formula; symmetry; theory; ΔE_f [eV per atom]
SnHgEr; P6_3mc, no. 186; ML-r2SCAN; -0.54
InTaIr2; P4/mmm, no. 123; ML-r²SCAN+rVV10; -0.46
Zn2Al3K10Cs2F25; I4/mmm, no. 139; ML-r2SCAN; -3.29
InNb3O6; P4/mmm; ML-r2SCAN; -2.35
Ru13Ir14Sn4La2; Fm-3m, no. 225; ML-r2SCAN; -0.14
VNbIn2Te6; P3m1, no. 156; ML-r²SCAN+rVV10; -0.41
PtTe3; Im-3, no. 204; ML-r²SCAN+rVV10; -0.19
PtPdAgO4; Imma, no. 74; ML-r²SCANh; -0.51